Approximate values from a learned model for known or invented materials (not calculations):

- melt-quenched amorphous Ta-doped SiO₂ (4 cation % Ta): ML-hybrid DFT (HSE06) (remark: a learned potential made the glass) estimated energy gap including band tails 6.22 eV
- melt-quenched amorphous gallium-germanium-tellurium-selenium (5 at.% Ga, 35 at.% Ge, 20 at.% Te and 40 at.% Se): ML-hybrid DFT (HSE06) (remark: a learned potential made the glass) estimated electronic gap not counting tail states 1.68 eV
- melt-quenched amorphous Y₃₂.₆Ta₇.₂O₄₇N₁₃.₂: ML-DFT (r2SCAN) (remark: a learned potential made the glass) estimated energy gap including band tails 3.09 eV
- amorphous Sb27Ge20Se26Te27: ML-r2SCAN+D3 (remark: a learned potential made the glass) estimated electronic gap not counting tail states 1.13 eV
- amorphous Mg60Si21Ta19 oxynitride with 25% N: ML-hybrid DFT (HSE06) (remark: a learned potential made the glass) estimated energy gap including band tails 4.01 eV
- melt-quenched amorphous Te-Mg-O (cation ratio Te:Mg = 68:32): ML-hybrid DFT (HSE06) (remark: a learned potential made the glass) estimated energy gap including band tails 3.57 eV
- melt-quenched amorphous Ta₂₃.₇La₈.₂Ti₂.₄O₄₄N₂₁.₇: ML-hybrid DFT (HSE06) (remark: a learned potential made the glass) estimated energy gap including band tails 3.44 eV
- melt-quenched amorphous arsenic-selenium-sulfur (39 at.% As, 44 at.% Se and 17 at.% S): ML-r2SCAN+D3 (remark: a learned potential made the glass) estimated electronic gap not counting tail states 1.76 eV
- melt-quenched amorphous antimony-sulfur (11 at.% Sb and 89 at.% S): ML-r2SCAN+D3 (remark: a learned potential made the glass) estimated electronic gap not counting tail states 1.95 eV
- melt-quenched amorphous gallium-silicon-antimony-tellurium (21 at.% Ga, 16 at.% Si, 11 at.% Sb and 52 at.% Te): ML-hybrid DFT (HSE06) (remark: a learned potential made the glass) estimated electronic gap not counting tail states 1.63 eV
- melt-quenched amorphous Si-Al-Y-O (cation ratio Si:Al:Y = 63:27:10): ML-hybrid DFT (HSE06) (remark: a learned potential made the glass) estimated energy gap including band tails 5.85 eV
- melt-quenched amorphous Al-Ta-Si-O (cation ratio Al:Ta:Si = 74:17:9): ML-hybrid DFT (HSE06) (remark: a learned potential made the glass) estimated energy gap including band tails 5.14 eV
- melt-quenched amorphous silicon-arsenic-tellurium-selenium (6 at.% Si, 36 at.% As, 49 at.% Te and 9 at.% Se): ML-hybrid DFT (HSE06) (remark: a learned potential made the glass) estimated electronic gap not counting tail states 1.51 eV
- melt-quenched amorphous Si-Sr-La-O (cation ratio Si:Sr:La = 54:40:6): ML-hybrid DFT (HSE06) (remark: a learned potential made the glass) estimated energy gap including band tails 5.44 eV
- melt-quenched amorphous germanium-tellurium-sulfur (34 at.% Ge, 29 at.% Te and 37 at.% S): ML-r2SCAN+D3 (remark: a learned potential made the glass) estimated electronic gap not counting tail states 1.34 eV
- melt-quenched amorphous germanium-antimony-tellurium (28 at.% Ge, 4 at.% Sb and 68 at.% Te): ML-r2SCAN+D3 (remark: a learned potential made the glass) estimated electronic gap not counting tail states 0.90 eV
- melt-quenched amorphous Y/Al-doped SiO₂ (10 cation % Y and 7 cation % Al): ML-DFT (r2SCAN) (remark: a learned potential made the glass) estimated energy gap including band tails 4.92 eV
- melt-quenched amorphous silicon-antimony-tellurium (7 at.% Si, 9 at.% Sb and 84 at.% Te): ML-hybrid DFT (HSE06) (remark: a learned potential made the glass) estimated electronic gap not counting tail states 1.20 eV
- melt-quenched amorphous Ta-Al-O (cation ratio Ta:Al = 58:42): ML-DFT (r2SCAN) (remark: a learned potential made the glass) estimated energy gap including band tails 3.73 eV
- amorphous Al60Si30Y10 oxynitride with 25% N: ML-DFT (r2SCAN) (remark: a learned potential made the glass) estimated energy gap including band tails 3.47 eV
- amorphous Al97Ta3 oxide: ML-hybrid DFT (HSE06) (remark: a learned potential made the glass) estimated energy gap including band tails 5.25 eV
- amorphous As14Ge8Ga78: ML-hybrid DFT (HSE06) (remark: a learned potential made the glass) estimated electronic gap not counting tail states 1.88 eV
- melt-quenched amorphous Si₂₅.₇Sc₇Ti₂.₅O₆₁N₃.₉: ML-hybrid DFT (HSE06) (remark: a learned potential made the glass) estimated energy gap including band tails 4.32 eV
- melt-quenched amorphous Ti/Al-doped SiO₂ (5 cation % Ti and 4 cation % Al): ML-hybrid DFT (HSE06) (remark: a learned potential made the glass) estimated energy gap including band tails 5.34 eV
- amorphous Al56Si44 oxynitride with 33% N: ML-hybrid DFT (HSE06) (remark: a learned potential made the glass) estimated energy gap including band tails 4.34 eV
- amorphous Si72Ti23La5 oxide: ML-DFT (r2SCAN) (remark: a learned potential made the glass) estimated energy gap including band tails 3.47 eV
- melt-quenched amorphous gallium-germanium-tellurium (15 at.% Ga, 35 at.% Ge and 50 at.% Te): ML-r2SCAN+D3 (remark: a learned potential made the glass) estimated electronic gap not counting tail states 1.08 eV
- melt-quenched amorphous germanium-arsenic-tellurium-selenium (9 at.% Ge, 14 at.% As, 35 at.% Te and 42 at.% Se): ML-hybrid DFT (HSE06) (remark: a learned potential made the glass) estimated electronic gap not counting tail states 1.72 eV
- amorphous Sb47Y34Al11Ti8 oxide: ML-hybrid DFT (HSE06) (remark: a learned potential made the glass) estimated energy gap including band tails 4.19 eV
- melt-quenched amorphous silicon-arsenic-tellurium (7 at.% Si, 23 at.% As and 70 at.% Te): ML-hybrid DFT (HSE06) (remark: a learned potential made the glass) estimated electronic gap not counting tail states 1.35 eV
- amorphous As49Ga4Si7Se31Te9: ML-hybrid DFT (HSE06) (remark: a learned potential made the glass) estimated electronic gap not counting tail states 1.88 eV
- melt-quenched amorphous germanium-tellurium-selenium (17 at.% Ge, 63 at.% Te and 20 at.% Se): ML-hybrid DFT (HSE06) (remark: a learned potential made the glass) estimated electronic gap not counting tail states 1.44 eV